SrNb2GeBi2O11 in Fdd2 by ML-DFT-HSE06 -> electronic permittivity 4.85
Sn5(PO4)6 in R-3 by ML-DFT-r2SCAN -> mean electron mass 1.30 electron masses